Estimates, from a fitted model

# ML-estimated band gap [electronvolts]; ML-estimated formation enthalpy [eV/atom]; ML-estimated volume per atom [Å³/atom]
CsSmTe2: 2.24 -1.62 40.1
Al4S7Sr: 4.10 -1.58 22.2
Ca2CoO6Re: 0.73 -2.38 11.42
Ba3H2C2S3O14: 6.61 -2.04 13.89
C5KO9Sr: 3.83 -1.75 12.70
In2Li2Lu2MgS8: 2.94 -1.56 20.9
Zn0.3Cd0.7Te: 1.70 -0.52 31.7
Tl0.7Cs0.3I: 2.96 -0.94 43.1